zinc tantalate in P42/mnm, No. 136, W substituting for Ta (W_Ta) by ML-r²SCAN with HSE06 band edges (remark: further charges may be stable) -> ε(+1/0) − E_v 3.21 eV
RbNiPuS3 in Cmcm, No. 63, S vacancy (V_S) by ML-r²SCAN with HSE06 band edges (remark: further charges may be stable) -> ε(+1/0) − E_v 0.92 eV
tetragonal inverse spinel magnesium orthostannate, O vacancy (V_O) by ML-HSE06 hybrid DFT (remark: further charges may be stable) -> ε(+1/0) − E_v 2.79 eV
Zn2SnSe4 in I-4, Sn vacancy by ML-HSE06 hybrid DFT (remark: further charges may be stable) -> ε(+1/0) − E_v 0.96 eV
Ga3AlN4 in P-4m2, No. 115, N vacancy (V_N) by ML-DD-RSH-CAM (remark: further charges may be stable) -> ε(+1/0) − E_v 3.76 eV
In3AlO6 in Ia-3, No. 206, Al self-interstitial (Al_i) by ML-r²SCAN with HSE06 band edges (remark: further charges may be stable) -> ε(+1/0) − E_v 3.06 eV
Sn3ZrO8 in P-1, No. 2, Li interstitial (Li_i) by ML-DD-RSH-CAM (remark: further charges may be stable) -> ε(+1/0) − E_v 4.81 eV
Cd3TeS2 in Fdd2, No. 43, I substituting for S (I_S) by ML-HSE06 hybrid DFT (remark: further charges may be stable) -> ε(+1/0) − E_v 1.71 eV
Cs3(SiO3)F in R-3c, F vacancy by ML-DD-RSH-CAM (remark: further charges may be stable) -> ε(+1/0) − E_v 5.20 eV
ScPdSb in F-43m, No. 216, Se substituting for Sb (Se_Sb) by ML-DD-RSH-CAM (remark: further charges may be stable) -> ε(+1/0) − E_v 0.33 eV
Mg3GeO5 in I4/mcm, No. 140, O vacancy (V_O) by ML-DD-RSH-CAM (remark: further charges may be stable) -> ε(+1/0) − E_v 5.10 eV
Sm2Ti2O5S2 in I4/mmm, No. 139, Zr substituting for Sm (Zr_Sm) by ML-HSE06 hybrid DFT (remark: further charges may be stable; 4f levels left out) -> ε(+1/0) − E_v 1.98 eV
copper aluminum oxide in P63/mmc, No. 194, F substituting for O (F_O) by ML-HSE06 hybrid DFT (remark: further charges may be stable) -> ε(+1/0) − E_v 2.92 eV
aluminum arsenide in F-43m, No. 216, Ir substituting for Al (Ir_Al) by ML-r²SCAN with HSE06 band edges (remark: further charges may be stable) -> ε(+1/0) − E_v 0.74 eV
MgMoN2 in P63/mmc, interstitial H by ML-HSE06 hybrid DFT (remark: further charges may be stable) -> ε(+1/0) − E_v 1.06 eV
calcium metagermanate in Pnma, No. 62, Gd substituting for Ca (Gd_Ca) by ML-HSE06 hybrid DFT (remark: further charges may be stable; 4f levels left out) -> ε(+1/0) − E_v 3.97 eV
BeAl2SnP4 in I-42m, No. 121, antisite Sn on the Al sublattice (Sn_Al) by ML-r²SCAN with HSE06 band edges (remark: further charges may be stable) -> ε(+1/0) − E_v 1.88 eV
Be2AlO2N in Cmc21, No. 36, antisite Al on the Be sublattice (Al_Be) by ML-HSE06 hybrid DFT (remark: further charges may be stable) -> ε(+1/0) − E_v 6.11 eV
WS2 in P-6m2, Re on W's site by ML-DD-RSH-CAM (remark: further charges may be stable) -> ε(+1/0) − E_v 1.16 eV
antifluorite dimagnesium carbide, Al substituting for Mg (Al_Mg) by ML-HSE06 hybrid DFT (remark: further charges may be stable) -> ε(+1/0) − E_v 1.36 eV
hafnium disulfide in P63/mmc, No. 194, Br substituting for S (Br_S) by ML-HSE06 hybrid DFT (remark: further charges may be stable) -> ε(+1/0) − E_v 1.86 eV
C7H11Cl3O in P-1, No. 2, C self-interstitial (C_i) by ML-r²SCAN with HSE06 band edges (remark: further charges may be stable) -> ε(+1/0) − E_v 1.78 eV
MnCo3O4 in P-43m, interstitial O by ML-HSE06 hybrid DFT (remark: further charges may be stable) -> ε(+1/0) − E_v 0.37 eV
beryllium oxide in P63mc, No. 186, Ga substituting for Be (Ga_Be) by ML-r²SCAN with HSE06 band edges (remark: further charges may be stable) -> ε(+1/0) − E_v 7.11 eV